Surrogate-model predictions

Pm-3m SrZrO3(110) on Fd-3m Mg2GeO4(110) | ML-estimated r2SCAN+rVV10 | work of separation: 3.17 J/m^2
P21/m TaSe3(10-2) on I4/mcm V5Si3(101) | ML-estimated r2SCAN+rVV10 | work of separation: 2.15 J/m^2